Machine-learning estimates, not calculations

When Fd-3m LaRh2(100) on P41212 MgAs4(101) is calculated with ML-r²SCAN+rVV10 (remark: this method failed a lab check: work of separation), the work of separation is 2.48 J/m².
When cubic ScPd₃ (100) on top of tetragonal CuMnAs (001) is calculated with ML-r²SCAN+rVV10, the work of separation is 4.14 J/m².
We ran ML-r²SCAN+rVV10 on cubic LaB₆ (111) on top of hexagonal MoSe₂ (0001) (remark: this method failed a lab check: work of separation) and found that its work of separation is 0.45 J/m².
When monoclinic Pt₆Si₅ (001) on top of cubic Li₂Se (111) is calculated with ML-r²SCAN+rVV10 (remark: this method failed a lab check: work of separation), the work of separation is 0.84 J/m².